# Output of a DFT surrogate for materials that may not exist

| Crystal | Symmetry | Case | Functional | Remark | Result |
|---|---|---|---|---|---|
| Ag2MgMn2O6 | R-3 | (21-31) surface, from the bulk band edges | ML-r²SCAN+U | - | ionisation energy 6.01 eV |
| AcMoCo | No. 74 | - | ML-r2SCAN | - | enthalpy of formation 0.26 eV/atom |
| PrMg2TiIn2Cu2 | No. 99 | - | ML-r2SCAN | - | ω_p 3.12 eV |
| a-Ge11As12Se77 | - | - | ML-HSE06 | a learned potential made the glass | estimated band gap E_g excluding band-tail states 2.29 eV |
| BiNi2O4 (001) | No. 141 | - | ML-RPBE | - | adsorption energy of atomic hydrogen at the GGA-RPBE level -1.01 eV |
| ScRu deposited on AlGaN2 (000-1) | - | - | ML-r²SCAN with HSE06 band edges | this method failed a lab check | n-type barrier height 1.61 eV |
| SiO2/HfO2 (amorphous, oxide dipole layer with Ag/Mo = 75/25) | - | - | ML-r2SCAN | a learned potential made the glass; this method failed a lab check; the HfO2 is largely crystalline | V_th shift -0.859 V |
| SiO2/HfO2 (amorphous, oxide dipole layer with Lu/Sr = 50/50) | - | - | ML-r2SCAN | a learned potential made the glass; this method failed a lab check; the HfO2 is largely crystalline | V_th shift -0.751 V |